Machine-learning estimates, not calculations

Q: What does ML-predicted r²SCAN+rVV10 give for Nb3Sn(110) on a Na2Te(110) substrate (remark: this method failed a lab check: work of separation)?
A: The ideal work of separation is 1.27 J/m^2.

Task: estimate the ML-predicted r²SCAN+rVV10 result for Rh2P(100) on a VN(100) substrate.
Answer: ideal work of separation 3.01 J/m^2

Q: What does ML-predicted r²SCAN+rVV10 give for SrZn2As2(10-11) on a tetragonal BaTiO3(100) substrate?
A: The ideal work of separation is 1.19 J/m^2.

Task: estimate the ML-predicted r²SCAN+rVV10 result for P63/mmc Ta2AlC(0001) on Fm-3m TaN(100).
Answer: ideal work of separation 4.09 J/m^2

Task: estimate the ML-predicted r²SCAN+rVV10 result for I-42d CuAlS2(101) on P21/m V2O5(001).
Answer: ideal work of separation 0.47 J/m^2

Q: What does ML-predicted r²SCAN+rVV10 give for BaAg2(011) on a TaNi3(010) substrate?
A: The ideal work of separation is 2.49 J/m^2.

Task: estimate the ML-predicted r²SCAN+rVV10 result for ZrNi3(10-10) on a CuInS2(101) substrate (remark: this method failed a lab check: work of separation).
Answer: ideal work of separation 2.42 J/m^2

Task: estimate the ML-predicted r²SCAN+rVV10 result for body-centered cubic W(110) on a Fe3Al2Si4(001) substrate.
Answer: ideal work of separation 4.38 J/m^2

Task: estimate the ML-predicted r²SCAN+rVV10 result for TaN(11-20) (P-62m) on a Nb2AlC(0001) substrate.
Answer: ideal work of separation 4.73 J/m^2

Q: What does ML-predicted r²SCAN+rVV10 give for ZnF2(100) on a Ca3PN(100) substrate?
A: The ideal work of separation is 2.05 J/m^2.

Task: estimate the ML-predicted r²SCAN+rVV10 result for Pm-3m Ti3AlN(111) on Pnnm Pd2B(101).
Answer: ideal work of separation 4.37 J/m^2

Q: What does ML-predicted r²SCAN+rVV10 give for TiRu(111) on a LiTl(111) substrate?
A: The ideal work of separation is 2.73 J/m^2.